Estimates for ideal, clean interfaces

[estimated r2SCAN+rVV10] Pd3P2S8 (0001) covered by Ta (110) (remark: this method failed a lab check: work of separation): work of separation = 1.83 J/m²
[estimated r2SCAN+rVV10] I4/mcm Mo5Si3(110) on I-42m Cu2HgSiTe4(110) (remark: this method failed a lab check: work of separation): work of separation = 2.41 J/m²